Approximate values: calculated results with some random noise added.

For Ge on Si's site next to Mg on Si's site in β-Si3N4 (P63/m), the E(0/-) - E_VBM expected from approximate hybrid DFT (HSE06) is about 0.98 eV.
At the approximate PBE0 level, the E(-/2-) - E_VBM for the Zn_Ga–Zn_Ga complex in monoclinic Ga2O3 is 1.6 eV.
Property: E(+/0) - E_VBM; system: the Ga_Si–Pt_Si complex in Si; approximate DFT (r2SCAN) value: 0.07 eV.
The approximate PBE0 data give the E(2+/+) - E_VBM for the Sc_Hf–W_Hf complex in monoclinic ordered Hf0.5Zr0.5O2 (#7, alloy with ordered site occupancy) as 1.2 eV.
The entry for the N_O–N_O complex in polar orthorhombic HfO2 (#29) (remark: N_O–N_O(+4) may not be converged) records the approximate hybrid DFT (HSE06) E(4+/3+) - E_VBM as about 1.6 eV.
The value we adopt for the approximate PBE0 E(-/2-) - E_VBM of the Ge_Al–H_i complex in alpha-Al2O3 is 6.2 eV.
Entry for C_O in alpha-quartz SiO2 (#154): approximate DFT (r2SCAN) E(2+/0) - E_VBM = about 1.66 eV.
